Estimated by a model fitted to DFT

ML-estimated r2SCAN+rVV10 run on tetragonal AgGaSe2(103) with a L12 ThRh3(111) overlayer (remark: this method failed a lab check: work of separation) finished: separation work = 2.5 J m-2